Estimates for ideal, clean interfaces

With estimated r2SCAN+rVV10, we obtain for the Hf₂S (0001)/CaMoO₄ (101) interface (remark: this method failed a lab check: work of separation) a W_sep of 2.28 J m-2.

Calculations on the ZrIr₃ (100)/Hf₅Te₄ (110) interface with estimated r2SCAN+rVV10 yield a W_sep of 2.78 J m-2.